# Values estimated by a neural network for known or invented materials

[ML-r2SCAN+rVV10] tetragonal Cr₂SiSe₄ [P4̄2m]: predicted band gap = 0.00 eV
[ML-r²SCAN] hexagonal Hf (hafnium) [P6₃/mmc], dilute Ni solute: heat of solution from its element = 0.69 eV
[ML-r²SCAN] SrAl5Fe4Pd4 [R3m]: plasma frequency = 3.31 eV
[ML-DD-RSH-CAM] CaDy2ZrO6 [R3], O vacancy (remark: further charges may be stable; 4f levels left out): transition level above valence band (+1/0) = 5.35 eV
[ML-r2SCAN+rVV10] amorphous Si62Al29Ca9 oxide (remark: a learned potential made the glass): formation energy = -3.07 eV/atom
[an ML model of a dielectric-dependent hybrid with spin–orbit coupling] KTaₓNb₁₋ₓO₃ (x = 0.25)/LaAlₓSc₁₋ₓO₃ (x = 0.25) heterojunction grown on KTaO₃(001) (remark: this method failed a lab check): hole barrier from the first layer into the second = 0.03 eV
[ML-r²SCAN] triclinic K₄ZrTiTe₂O₁₂ [P1̄]: predicted band gap = 2.55 eV
[ML-r2SCAN with HSE06 band edges] Zr2Si on InGaAs2(110) (remark: this method failed a lab check): electron barrier = -0.13 eV